Values estimated by a neural network (not first-principles results):

ML-DFT (r2SCAN) run on Ge1 Hf8 Si7 (Pm, no. 6) finished: bulk resistivity at room temperature = 23.4 μΩ-cm
ML-hybrid DFT (HSE06) run on Al10 C3 N6(11-20) surface (R3m, no. 160), from the bulk band edges finished: VBM depth below vacuum = 4.69 eV
ML-hybrid DFT (HSE06) run on amorphous As64Al36 oxynitride with 34% N (remark: a learned potential made the glass) finished: estimated bandgap energy with band tails included = 3.52 eV
ML-r2SCAN+rVV10 run on Bi3 Ga2 La1 (P-3m1, no. 164) finished: plasma frequency ωp = 4.24 eV
ML-r2SCAN+rVV10 with HSE06 band edges run on monolayer phosphorene on 1T-TaSe2 (remark: this method failed a lab check) finished: n-type SBH = 1.11 eV
ML-RPBE run on Ag9 In1 Zn2(104) surface (P4/mmm, no. 123) finished: DFT-RPBE adsorption energy E_ads of H = 0.27 eV
ML-DFT (r2SCAN) run on PdCoO2/GaN(000-1) interface finished: interfacial energy = -1.70 J m-2
ML-DFT (r2SCAN) run on Cl1 Ge1 In1 O4 (I-4, no. 82) finished: bulk modulus B0 = 56 GPa
ML-r2SCAN+rVV10 with HSE06 band edges run on monolayer ZrS3 on Pb(110) (remark: this method failed a lab check) finished: n-type SBH = 0.06 eV
ML-r2SCAN with HSE06 band edges run on KLiMoO4·H2O (Pbca, no. 61), lithium self-interstitial (Li_{i}), at the defect's most favorable μ limit (remark: further charges may be stable) finished: E_form (EF at midgap) = 0.18 eV
ML-DFT (r2SCAN) run on Cr3 Fe1 W2 (R-3m, no. 166) finished: plasma frequency ωp = 3.27 eV
ML-HSE06 with spin–orbit coupling run on InxAl1−xSb (x = 0.25)–AlSb heterointerface, coherently strained to (001)-oriented GaSb (remark: this method failed a lab check) finished: valence-band edge of In0.25Al0.75Sb above that of AlSb = 0.20 eV
ML-PBE0 run on Hf2 Na2 Nb1 O12 P1 Ti1 (Cc, no. 9) finished: static εr = 21.5
ML-r2SCAN with HSE06 band edges run on GdSi/4H-SiC(0001) interface (remark: this method failed a lab check; 4f levels left out) finished: n-type SBH = 0.98 eV
ML-DFT (r2SCAN) run on Hf2Ga3 on BeTe(001) finished: interfacial energy = 0.87 J m-2
ML-DFT (r2SCAN) run on Ca2La3Sb3O14 (R-3m) finished: effective mass of electrons = 0.46 mₑ